Estimates, from a fitted model

For each compound: ML-estimated band gap [electronvolts]; ML-estimated high-frequency relative permittivity; ML-estimated thermal conductivity [W/mK]; ML-estimated formation enthalpy [eV/atom]; ML-estimated volume modulus [GPa]
CuTl5Te8 (P-42c): 0.34, 17.6, 0.482, -0.18, 27
Ni3P2S8: 1.72, 6.3, 3.51, -0.42, 28
Mg0.26Hg0.74Te: 0.45, 10.2, 0.94, -0.37, 39
ZnH4Li1.95Cs0.05: 4.38, 3.58, 2.56, -0.29, 25
Al2Sb3Te7I: 0.87, 16.2, 0.57, -0.33, 26
Na2Rb2SiSe4: 2.90, 3.76, 0.57, -1.23, 18
Cu3Cd2Sc3Se8: 1.26, 8.6, 1.44, -1.09, 59
Al2Ba3O5Cl2 (I4/mmm): 5.43, 3.26, 1.99, -3.24, 75
Al0.48Fe0.75Ga0.71In0.06O3: 2.49, 4.16, 5.9, -2.31, 200
As2Se2.4S0.6: 1.92, 8.8, 1.20, -0.17, 16
Cu3YCa6F21: 4.91, 2.11, 2.44, -3.56, 80
Nb3Ba2RbO10: 3.26, 4.34, 1.64, -3.05, 90
TaLa2KO6: 4.62, 3.90, 1.96, -3.34, 90
Cu2Hg0.25Cd0.75SnS4: 1.18, 7.7, 2.09, -0.49, 65
ZnSc2S3.84Se0.16: 2.04, 6.0, 3.14, -1.83, 80
SiAsS4Ag: 2.33, 6.4, 0.73, -0.45, 26